# Learned estimates of DFT results for known or invented materials

Formula  Space group  Theory  Δn at 589 nm
Na4Si2AuCl9  R3m  ML-r2SCAN+rVV10 shifted to the HSE06 gap  0.043
Cu2Y2GeO6  C2/m  ML-r2SCAN shifted to the HSE06 gap  0.141
Rb2RuP2O6  C2/m  ML-r2SCAN+U shifted to the HSE06 gap  0.113
Tl2SbCl5  C2  ML-r2SCAN+rVV10 shifted to the HSE06 gap  0.147